A fitted model's guesses for possibly hypothetical materials.

[ML-r²SCAN with HSE06's shift] HfO2-Al2O3-BaO glass (molar ratio 82.2:8.1:9.7) (remark: a learned potential made the glass; this method failed a lab check): estimated E_g (Tauc) = 5.6 eV
[ML-r²SCAN with HSE06's shift] AlO0.67N0.55 glass (remark: a learned potential made the glass; this method failed a lab check): estimated E_g (Tauc) = 4.2 eV
[ML-r²SCAN with HSE06's shift] ZrO2-Al2O3 glass (molar ratio 85.7:14.3) (remark: a learned potential made the glass; this method failed a lab check): estimated E_g (Tauc) = 5.2 eV
[ML-r²SCAN with HSE06's shift] Ta2O5-HfO2-SiO2 glass (molar ratio 35.1:59.5:5.4) (remark: a learned potential made the glass; this method failed a lab check): estimated E_g (Tauc) = 4.8 eV
[ML-r²SCAN with HSE06's shift] Se40As35S25 glass (remark: a learned potential made the glass; this method failed a lab check): estimated E_g (Tauc) = 1.7 eV
[ML-r²SCAN with HSE06's shift] amorphous Ag41Ta5S54 (remark: a learned potential made the glass; this method failed a lab check): estimated E_g (Tauc) = 1.5 eV
[ML-r²SCAN with HSE06's shift] Si0.72La0.28O0.57N0.86 glass (remark: a learned potential made the glass; this method failed a lab check): estimated E_g (Tauc) = 4.3 eV
[ML-r²SCAN with HSE06's shift] amorphous Sc65Ti35 oxide (remark: a learned potential made the glass; this method failed a lab check): estimated E_g (Tauc) = 4.4 eV
[ML-r²SCAN with HSE06's shift] amorphous Sr94Ta6 oxide (remark: a learned potential made the glass; this method failed a lab check): estimated E_g (Tauc) = 3.9 eV
[ML-r²SCAN with HSE06's shift] HfO2-Ta2O5-BaO glass (molar ratio 71.3:17:11.7) (remark: a learned potential made the glass; this method failed a lab check): estimated E_g (Tauc) = 5.0 eV
[ML-r²SCAN with HSE06's shift] Sb42Ge30Ta24Se4 glass (remark: a learned potential made the glass; this method failed a lab check): estimated E_g (Tauc) = 1.1 eV
[ML-r²SCAN with HSE06's shift] Ta0.65Ti0.32B0.03O1.18N0.75 glass (remark: a learned potential made the glass; this method failed a lab check): estimated E_g (Tauc) = 3.2 eV
[ML-r²SCAN with HSE06's shift] Ga51Se25Hf16P8 glass (remark: a learned potential made the glass; this method failed a lab check): estimated E_g (Tauc) = 1.5 eV
[ML-r²SCAN with HSE06's shift] Se56Hf32Sb12 glass (remark: a learned potential made the glass; this method failed a lab check): estimated E_g (Tauc) = 2.0 eV
[ML-r²SCAN with HSE06's shift] TiO2-Ta2O5 glass (molar ratio 72.6:27.4) (remark: a learned potential made the glass; this method failed a lab check): estimated E_g (Tauc) = 4.2 eV
[ML-r²SCAN with HSE06's shift] Se79Te15As6 glass (remark: a learned potential made the glass; this method failed a lab check): estimated E_g (Tauc) = 1.1 eV